Surrogate-model predictions

The W-Cu pair (W(Hf)–Cu(i)) in m-hafnium(IV) oxide was studied in ML-hybrid DFT (HSE06), where its pairing energy (positive means attraction) for W(Hf)^0 + Cu(i)^+ → (W(Hf)–Cu(i))^+ equals 0.39 eV.

The S-Si pair (S(O)–Si(In)) in monoclinic indium gallium zinc oxide (InGaZnO4) [P2/m] (ordered alloy) was studied in surrogate hybrid DFT (HSE06), where its pairing energy (positive means attraction) for S(O)^4+ + Si(In)^+ → (S(O)–Si(In))^5+ equals -0.43 eV.

The Mn-S pair (Mn(Ga)–S(N)) in gallium mononitride (GaN) was studied in ML-hybrid DFT (HSE06), where its pairing energy (positive means attraction) for neutral pair from neutral constituents equals 2.45 eV.

The Ga-Ni pair (Ga(Si)–Ni(i)) in 4H-carborundum was studied in ML-hybrid DFT (HSE06), where its pairing energy (positive means attraction) for Ga(Si)^0 + Ni(i)^+ → (Ga(Si)–Ni(i))^+ equals 1.15 eV.

The C-Mo pair (C(Al)–Mo(Al)) in alpha-aluminum(III) oxide was studied in ML-predicted hybrid DFT (HSE06), where its pairing energy (positive means attraction) for C(Al)^2- + Mo(Al)^0 → (C(Al)–Mo(Al))^2- equals 2.18 eV.

The Mg-N pair (Mg(Hf)–N(O)) in zircon-type hafnium(IV) silicate was studied in estimated hybrid DFT (HSE06), where its pairing energy (positive means attraction) for neutral pair from neutral constituents equals 2.98 eV.

Within ML-predicted hybrid DFT (HSE06), the Ba-Cl pair (Ba(La)–Cl(O)) in rhombohedral lanthanum aluminium oxide is found to have a pairing energy (positive means attraction) for neutral pair from neutral constituents of 5.29 eV.

The Be-Li pair (Be(Si)–Li(Si)) in α-quartz silicon(IV) oxide was studied in estimated hybrid DFT (HSE06), where its pairing energy (positive means attraction) for Fermi energy at the valence band edge equals 2.47 eV.

The Sr-Zr pair (Sr(Ga)–Zr(Ga)) in β-gallium sesquioxide [C2/m] was studied in surrogate hybrid DFT (HSE06), where its pairing energy (positive means attraction) for Sr(Ga)^0 + Zr(Ga)^+ → (Sr(Ga)–Zr(Ga))^+ equals 0.22 eV.

Within surrogate hybrid DFT (HSE06), the P-Ti pair (P(Si)–Ti(Si)) in elemental silicon (Si) is found to have a pairing energy (positive means attraction) for P(Si)^+ + Ti(Si)^0 → (P(Si)–Ti(Si))^+ of 0.31 eV.

Within ML-hybrid DFT (HSE06), the Be-Cl pair (Be(Zn)–Cl(i)) in zinc monoxide (ZnO) is found to have a pairing energy (positive means attraction) for neutral pair from neutral constituents of 0.58 eV.

Within ML-hybrid DFT (HSE06), the As-Te pair (As(O)–Te(O)) in wurtzite beryllium monoxide [P63mc] is found to have a pairing energy (positive means attraction) for As(O)^+ + Te(O)^2+ → (As(O)–Te(O))^3+ of 1.17 eV.

Ga on B's site next to interstitial Cr in h-BN [P63/mmc] was studied in ML-hybrid DFT (HSE06), where its pairing energy (positive means attraction) for Ga(B)^- + Cr(i)^0 → (Ga(B)–Cr(i))^- equals 2.51 eV.

Mg on Zn's site next to Na on Zn's site in zinc-blende ZnS [F-43m] was studied in ML-estimated hybrid DFT (HSE06), where its pairing energy (positive means attraction) for Fermi energy at the conduction band edge equals 0.01 eV.

The Cu-Fe pair (Cu(Zn)–Fe(i)) in zinc monoselenide (ZnSe) was studied in ML-hybrid DFT (HSE06), where its pairing energy (positive means attraction) for Cu(Zn)^- + Fe(i)^0 → (Cu(Zn)–Fe(i))^- equals 0.25 eV.

The Fe-K pair (Fe(Sn)–K(Sn)) in alpha-tin(II) oxide [P4/nmm] was studied in ML-estimated hybrid DFT (HSE06), where its pairing energy (positive means attraction) for Fe(Sn)^+ + K(Sn)^- → (Fe(Sn)–K(Sn))^0 equals 0.39 eV.

Ti on Mo's site next to interstitial K in 2H-MoS2 [P63/mmc] was studied in estimated hybrid DFT (HSE06), where its pairing energy (positive means attraction) for Ti(Mo)^2- + K(i)^+ → (Ti(Mo)–K(i))^- equals 0.9 eV.

Within ML-predicted hybrid DFT (HSE06), S on N's site next to Zn on Si's site in β-Si3N4 [P63/m] is found to have a pairing energy (positive means attraction) for S(N)^- + Zn(Si)^2- → (S(N)–Zn(Si))^3- of -0.28 eV.

The Nb-vacancy pair (Nb(Ga)–V(Ga)) in gallium monoarsenide (GaAs) was studied in surrogate hybrid DFT (HSE06), where its pairing energy (positive means attraction) for neutral pair from neutral constituents equals 1.7 eV.

Within surrogate hybrid DFT (HSE06), the Sc-O pair (Sc(Hf)–O(i)) in monoclinic ordered Hf0.5Zr0.5O2 [Pc] (ordered alloy) is found to have a pairing energy (positive means attraction) for Sc(Hf)^- + O(i)^2- → (Sc(Hf)–O(i))^3- of -0.04 eV.

Within ML-predicted hybrid DFT (HSE06), the Ga-O pair (Ga(P)–O(P)) in indium monophosphide (InP) is found to have a pairing energy (positive means attraction) for Ga(P)^+ + O(P)^+ → (Ga(P)–O(P))^2+ of 0.19 eV.

Within estimated hybrid DFT (HSE06), the Zn-K pair (Zn(Y)–K(i)) in cubic yttrium sesquioxide is found to have a pairing energy (positive means attraction) for neutral pair from neutral constituents of 5.35 eV.

The Be-Sn pair (Be(Al)–Sn(Al)) in aluminium nitride (AlN) was studied in ML-estimated hybrid DFT (HSE06), where its pairing energy (positive means attraction) for Be(Al)^0 + Sn(Al)^+ → (Be(Al)–Sn(Al))^+ equals 0.14 eV.

The vacancy-vacancy pair (V(O)–V(O)) in monoclinic zirconium(IV) oxide [P21/c] was studied in ML-predicted hybrid DFT (HSE06), where its pairing energy (positive means attraction) for Fermi energy at mid-gap equals -0.45 eV.

Within ML-predicted hybrid DFT (HSE06), the O-C pair (O(C)–C(i)) in cubic carbon (C) [Fd-3m] is found to have a pairing energy (positive means attraction) for O(C)^0 + C(i)^0 → (O(C)–C(i))^0 of 5.34 eV.

Br on O's site next to Y on Ti's site in rutile TiO2 [P42/mnm] was studied in ML-estimated hybrid DFT (HSE06), where its pairing energy (positive means attraction) for Br(O)^3+ + Y(Ti)^+ → (Br(O)–Y(Ti))^4+ equals 0.34 eV.

The Be-Cr pair (Be(i)–Cr(i)) in cubic calcium difluoride (CaF2) [Fm-3m] was studied in estimated hybrid DFT (HSE06), where its pairing energy (positive means attraction) for Be(i)^2+ + Cr(i)^2+ → (Be(i)–Cr(i))^4+ equals -1.22 eV.

Within surrogate hybrid DFT (HSE06), Ga on W's site next to Te on Se's site in 2H-WSe2 [P63/mmc] is found to have a pairing energy (positive means attraction) for Ga(W)^2- + Te(Se)^0 → (Ga(W)–Te(Se))^2- of 0.09 eV.